## YAlZn<sub>11</sub> (C2/m, #12)
ML-r2SCAN results
Im ε<sub>inter</sub> at ħω = 1.25 eV: 40.8